Task: estimate the ML-hybrid DFT (HSE06) result for Al3FO6Ra2 in P-1.
Answer: estimated bandgap energy 5.55 eV

Task: estimate the ML-hybrid DFT (HSE06) result for K2Cr(NO3)5 in P3221.
Answer: estimated bandgap energy 4.58 eV

Q: What does ML-hybrid DFT (HSE06) give for Be2GeMg2O8Si in Pmm2?
A: The estimated bandgap energy is 5.63 eV.

Q: What does ML-HSEsol give for bismuth tungstate in Fmm2?
A: The estimated bandgap energy is 3.28 eV.

Task: estimate the ML-hybrid DFT (HSE06) result for AlGaSSe2 in Pa-3.
Answer: estimated bandgap energy 2.25 eV

Task: estimate the ML-hybrid DFT (HSE06) result for Be3F2Hg3IP3 in P4/nmm.
Answer: estimated bandgap energy 1.61 eV

Q: What does ML-hybrid DFT (HSE06) give for BiNO10Pb3Ti in P31m?
A: The estimated bandgap energy is 2.85 eV.

Q: What does ML-HSE06+D3 give for HfSnTe4 in Cmc2_1?
A: The estimated bandgap energy is 0.60 eV.

Task: estimate the ML-hybrid DFT (HSE06) result for Ba3GeS4Te in Cmcm.
Answer: estimated bandgap energy 2.53 eV

Q: What does ML-hybrid DFT (HSE06) give for Li2S4SnTi in Pc?
A: The estimated bandgap energy is 1.85 eV.

Task: estimate the ML-hybrid DFT (HSE06) result for lutetium tantalate in C2/c.
Answer: estimated bandgap energy 5.80 eV

Task: estimate the ML-hybrid DFT (HSE06) result for Ag2Br8TlZr in P2/m.
Answer: estimated bandgap energy 0.00 eV

Task: estimate the ML-hybrid DFT (HSE06) result for N3NbTi in Pnma.
Answer: estimated bandgap energy 0.15 eV

Task: estimate the ML-QSGW result for Dy3O7Ta in C222_1 (remark: 4f levels left out).
Answer: estimated bandgap energy 6.93 eV

Q: What does ML-hybrid DFT (HSE06) give for InLiS3SeZn2 in Pmn2_1?
A: The estimated bandgap energy is 2.91 eV.

Q: What does ML-DD-RSH-CAM with spin-orbit coupling give for YAlSe3 in Cc?
A: The estimated bandgap energy is 3.16 eV.